Learned estimates of DFT results for materials that may not exist (not first-principles results):

With ML-r2SCAN with HSE06's shift, we obtain for amorphous (Y2O3)0.351(TiO2)0.649 (remark: a learned potential made the glass; this method failed a lab check) a predicted E_g (Tauc) of 4.42 eV.
With ML-r2SCAN with HSE06's shift, we obtain for amorphous Ge15Si6As25Se54 (at.%) (remark: a learned potential made the glass; this method failed a lab check) a predicted E_g (Tauc) of 1.53 eV.
With ML-r2SCAN with HSE06's shift, we obtain for amorphous Ge32As10Te18S40 (at.%) (remark: a learned potential made the glass; this method failed a lab check) a predicted E_g (Tauc) of 1.08 eV.
With ML-r2SCAN with HSE06's shift, we obtain for amorphous Ge20Te33S47 (at.%) (remark: a learned potential made the glass; this method failed a lab check) a predicted E_g (Tauc) of 1.07 eV.
With ML-r2SCAN with HSE06's shift, we obtain for amorphous Ge15Te59S26 (at.%) (remark: a learned potential made the glass; this method failed a lab check) a predicted E_g (Tauc) of 0.75 eV.
Calculations on amorphous As82Mo18 oxynitride with 15% N with ML-r2SCAN with HSE06's shift (remark: a learned potential made the glass; this method failed a lab check) yield a predicted E_g (Tauc) of 3.40 eV.
Calculations on amorphous (P2O5)0.333(ZrO2)0.667 with ML-r2SCAN with HSE06's shift (remark: a learned potential made the glass; this method failed a lab check) yield a predicted E_g (Tauc) of 5.63 eV.
Calculations on amorphous (Ta2O5)0.626(HfO2)0.325(SiO2)0.049 with ML-r2SCAN with HSE06's shift (remark: a learned potential made the glass; this method failed a lab check) yield a predicted E_g (Tauc) of 4.74 eV.